Surrogate-model predictions

## monoclinic hafnium dioxide [P21/c], I-on-O substitution neighboring a Li-on-Hf substitution
ML-estimated HSE06 hybrid DFT results
binding energy (positive if they attract) (I_O(+3) + Li_Hf(-1) → I_O–Li_Hf(+2)): 4.93 eV